| formula | symmetry | case | functional | result |
|---|---|---|---|---|
| ScGeO | P4/nmm | (001)-oriented surface | ML-RPBE | E_ad of O using RPBE -0.47 eV |
| GdSb3O9 | P2_1/m | (001)-oriented surface | an ML model of the study of adsorption in HSE06+D4 (starting from r²SCAN+U's structures) | NH3 adsorption energy (HSE06+D4) -1.61 eV |
| HfTaC2 | R-3m | (01-18)-oriented surface | ML-RPBE | E_ad of S using RPBE -0.96 eV |
| LaLu3N4 | R-3m | (01-18)-oriented surface | ML-RPBE | CO adsorption energy (RPBE) -1.22 eV |
| CaPt8Cu22Hg | P4/mmm | (111)-oriented surface | an ML model of the study of adsorption in HSE06+D4 (starting from r²SCAN's structures) | adsorption energy of oxygen from HSE06 with the D4 dispersion correction 0.57 eV |
| SrCu4Si2 | I4/mcm | (100)-oriented surface | ML-RPBE | E_ad of H using RPBE -0.22 eV |
| LaCo2GeB | I4mm | (100)-oriented surface | ML-RPBE | E_ad of N using RPBE -1.16 eV |
| Co6SnAs | Fm-3m | (211)-oriented surface | ML-RPBE | E_ad of H using RPBE -0.55 eV |
| Sr4SnGe | R-3m | (0001)-oriented surface | an ML model of the study of adsorption in HSE06 (starting from r²SCAN's structures) | DFT-HSE06 adsorption energy of atomic sulfur -1.77 eV |
| Zr9ScW2C12 | P4/mmm | (110)-oriented surface | an ML model of the study of adsorption in HSE06 (starting from r²SCAN+rVV10's structures) | DFT-HSE06 adsorption energy of atomic sulfur -1.73 eV |
| MgV2O6 (magnesium metavanadate) | P-1 | (110)-oriented surface | ML-RPBE | E_ad of O using RPBE 3.58 eV |
| BP7O10N6 | P1 | (1-10)-oriented surface | an ML model of the study of adsorption in HSE06 (starting from r²SCAN+rVV10's structures) | DFT-HSE06 adsorption energy of atomic hydrogen -0.15 eV |
| NH4GaSiO4 | Pna21 | (100) surface | an ML model of the study of adsorption in HSE06 (starting from r²SCAN's structures) | energy of adsorption of CO from the Heyd–Scuseria–Ernzerhof (HSE06) functional -0.39 eV |
| La2RuSn | Pnma | (101) surface | an ML model of the study of adsorption in HSE06+D4 (starting from r²SCAN's structures) | adsorption energy of oxygen from HSE06 with the D4 dispersion correction -2.62 eV |
| Fe5AlGa2 | Pbam | (041)-oriented surface | ML-RPBE | E_ad of Cl using RPBE -1.18 eV |
| Rb6Na5Cu5Se10 | I4_1/a | (112)-oriented surface | ML-RPBE | CO adsorption energy (RPBE) -0.44 eV |
| Pt7Cu4Cd | P-1 | (110)-oriented surface | an ML model of the study of adsorption in HSE06+D4 (starting from r²SCAN's structures) | OH adsorption energy (HSE06+D4) 0.29 eV |
| Ti6Rh2Al | C2/m | (111)-oriented surface | an ML model of the study of adsorption in HSE06 (starting from r²SCAN's structures) | DFT-HSE06 adsorption energy of atomic oxygen -3.19 eV |
| IrGaAl4 | I4_1/amd | (112)-oriented surface | ML-RPBE | OH adsorption energy (RPBE) -1.24 eV |
| BaSr2Cu6Se3S6 | C2/m | (111) surface | an ML model of the study of adsorption in HSE06+D4 (starting from r²SCAN's structures) | adsorption energy of nitrogen from HSE06 with the D4 dispersion correction 1.71 eV |
| Ti3Al7 | C2/m | (001) surface | ML-RPBE | E_ad of H using RPBE -0.14 eV |
| Hf12Sc2TiN6 | I4cm | (213)-oriented surface | ML-RPBE | COOH adsorption energy (RPBE) -2.82 eV |
| Sr5Cu2Ga | I4/mcm | (101)-oriented surface | ML-r²SCAN | E_ads(H) from r2SCAN -0.77 eV |
| FePt (iron platinum) | Pm-3m | (110)-oriented surface | an ML model of the study of adsorption in HSE06 (starting from r²SCAN's structures) | DFT-HSE06 adsorption energy of atomic chlorine -1.19 eV |
| HgZnSe2 | I-42d | (110)-oriented surface | ML-RPBE | E_ad of N using RPBE 2.67 eV |
| Hf3O | R-3c | (11-23)-oriented surface | an ML model of the study of adsorption in HSE06 (starting from r²SCAN's structures) | DFT-HSE06 adsorption energy of atomic hydrogen -1.37 eV |
| Nb3Mn3C | I41md | (112) surface | ML-RPBE | E_ad of N using RPBE -2.11 eV |
| RhIrSi | F-43m | (111)-oriented surface | an ML model of the study of adsorption in HSE06+D4 (starting from r²SCAN's structures) | CO adsorption energy (HSE06+D4) -2.29 eV |
| Ba2La3Mg4S3 | Pnma | (111) surface | an ML model of the study of adsorption in HSE06+D4 (starting from r²SCAN's structures) | CO adsorption energy (HSE06+D4) -2.31 eV |
| Ru3Ti | Pmmm | (110)-oriented surface | ML-r²SCAN | E_ads(O) from r2SCAN -1.54 eV |
| Ba8PtO2 | C2/m | (001)-oriented surface | ML-r²SCAN | E_ads(H) from r2SCAN -0.68 eV |
| TbLaV2O8 | I-4m2 | (101)-oriented surface | an ML model of the study of adsorption in HSE06 (starting from r²SCAN's structures) | energy of adsorption of OH from the Heyd–Scuseria–Ernzerhof (HSE06) functional 2.17 eV |